However they are worded, all statements below give machine-learned estimates of the named method's results, not calculations or measurements. Some random noise has been added.

For a system consisting of Mo at an interstitial site at the boundary between SiGe(001) and a film of Zn (remark: an idealized interface), the ML-predicted r2SCAN meta-GGA best-site segregation energy (interface minus semiconductor interior) is about -2.0 eV.
When substitutional Mn on the Mo site immediately neighbouring the F_S substitutional defect in single-layer MoS2 is treated with ML-predicted HSE06 hybrid DFT, the defect-pair binding energy (all species neutral, positive for attraction) is 1.5 eV.
Question: For RuO2(100) covered first with H at a dose of 8.7e14 cm^-2 and then with Pt(111) (remark: this method has passed no lab check, and failed one on pairs that react), what is the relaxed work of adhesion in ML-predicted r²SCAN+rVV10? Answer: about 1.6 J m⁻².
In the ML-predicted HSE06 hybrid DFT description of Ag at an interstitial site added to the NV cluster in diamond cubic Si (remark: all defects neutral), the stepwise interstitial binding energy is about 4.7 eV.
ML-predicted r2SCAN meta-GGA puts the work of separation for In(101) on SrMoO3(110) with Cr at 1 monolayer coverage between them (remark: not checked against measurements) at about 1.9 J m⁻².
In the ML-predicted r2SCAN meta-GGA description of an interface holding 3.3 C atoms per square nanometre between CuPd(110) and tetragonal zirconia-type HfO2(101) (remark: not checked against measurements), the relaxed separation work is 0.8 J m⁻².
As for tungsten carbide-type TaN(10-10) coated with Ru(0001), with a sheet density of 7.1e14 Si atoms per cm² at the boundary (remark: not checked against measurements), the impurity-modified work of separation with ML-predicted r2SCAN meta-GGA comes out at 1.7 J m⁻².
